Predictions of a model fitted to DFT for materials that may not exist

| crystal | functional | density [g/cm³] |
|---|---|---|
| a-SiYLaON (17.3 at.% Si, 16.5 at.% Y, 7.4 at.% La, 35.3 at.% O and 23.5 at.% N) | an ML model of a learned potential | 4.64 |